1. Ac2CdIn2Mg3O10 (Pbam): ML-DD-r2SCANH with spin-orbit coupling estimated band gap Eg 4.4 eV